Machine-learning estimates, not calculations

According to ML-predicted r2SCAN+rVV10, Pm-3m BaZrO3 (100) on Pm-3m CsPbBr3 (100) has a work of separation per unit area of 1.04 J m⁻².

According to ML-predicted r2SCAN+rVV10, Fm-3m Co2MnGa (111) on P63/mmc InGaO3 (0001) (remark: this method failed a lab check: work of separation) has a work of separation per unit area of 2.48 J m⁻².

According to ML-predicted r2SCAN+rVV10, Fm-3m Th (110) on I-42d ZnSnSb2 (110) (remark: this method failed a lab check: work of separation) has a work of separation per unit area of 2.32 J m⁻².

At the ML-predicted r2SCAN+rVV10 level, Pm-3m TiIr3 (100) on Pna21 CdP2 (100) (remark: this method failed a lab check: work of separation) shows a work of separation per unit area of 2.86 J m⁻².